## Bi$_2$Te$_3$ (bismuth(III) telluride) in No. 166, point defect Sn$_\text{Te}$
ML-r2SCAN+rVV10 with HSE06 band edges results
remark: further charges may be stable
(0/−) charge transition level above the VBM: 0.25 eV

## Sb$_2$O$_3$ (antimony(III) oxide) in No. 166, point defect Sb$_\text{O}$
ML-DD-RSH-CAM results
remark: further charges may be stable
(0/−) charge transition level above the VBM: 2.00 eV

## SnAlTaCO$_7$ in No. 2, point defect Ta$_\text{O}$
ML-HSE06 hybrid DFT results
remark: further charges may be stable
(0/−) charge transition level above the VBM: 2.64 eV

## MgGeO$_3$ (magnesium metagermanate) in No. 15, point defect Al$_\text{Ge}$
ML-HSE06 hybrid DFT results
remark: further charges may be stable
(0/−) charge transition level above the VBM: 1.10 eV

## Cu$_2$ZnGeSe$_4$ (CZGSe) in No. 121, point defect Al$_\text{Ge}$
ML-r2SCAN with HSE06 band edges results
remark: further charges may be stable
(0/−) charge transition level above the VBM: 0.04 eV

## K3Sn3Bi5S3 in C2/c, V on Bi's site
ML-HSE06 hybrid DFT results
remark: further charges may be stable
(0/−) charge transition level above the VBM: 0.56 eV

## Bi$_2$Ba$_2$O$_7$ in No. 74, point defect K$_\text{Ba}$
ML-DD-RSH-CAM results
remark: further charges may be stable
(0/−) charge transition level above the VBM: 1.44 eV

## NaBaP3O9·3H2O in P-1, interstitial Ba
ML-r2SCAN with HSE06 band edges results
remark: further charges may be stable
(0/−) charge transition level above the VBM: 5.78 eV

## Cu2HfTe3 in C2/m, Al on Hf's site
ML-HSE06 hybrid DFT results
remark: further charges may be stable
(0/−) charge transition level above the VBM: 0.01 eV

## AlSr$_2$BaO$_4$F in No. 140, point defect V$_\text{O}$
ML-r2SCAN with HSE06 band edges results
remark: further charges may be stable
(0/−) charge transition level above the VBM: 6.00 eV

## AgNiPO4 in I-4, Fe on Ni's site
ML-HSE06 hybrid DFT results
remark: further charges may be stable
(0/−) charge transition level above the VBM: 3.18 eV

## BaMoO$_4$ (barium molybdate) in No. 88, point defect Nb$_\text{Mo}$
ML-r2SCAN with HSE06 band edges results
remark: further charges may be stable
(0/−) charge transition level above the VBM: 1.73 eV